Crystal, Functional, Remark, Conduction-edge offset (insulator relative to the semiconductor) [eV]
4H-SiC/a-Ga₀.₈Mg₀.₂O₁.₀₂P₀.₂₅ interface, ML-r²SCAN with hybrid band edges, a learned potential made the glass; this method failed a lab check, -0.58